Surrogate-model predictions

| Crystal | Method | Remark | Work of separation [J/m²] |
|---|---|---|---|
| Ni2Ge(101) (Pnma)/IrO2(100) (P4_2/mnm) junction | ML-predicted r2SCAN+rVV10 | - | 2.3 |
| TiW(110) (Fd-3m) [bcc (110)]/RbNdS2(10-14) (R-3m) junction | ML-predicted r2SCAN+rVV10 | this method failed a lab check: work of separation | 1.3 |
| ZrN(100) (Fm-3m)/LaAlO3(100) (Pm-3m) junction | ML-predicted r2SCAN+rVV10 | this method failed a lab check: work of separation | 1.7 |
| I4/mcm Fe2B(211) on P4/mmm TiAl(110) | ML-predicted r2SCAN+rVV10 | - | 4.1 |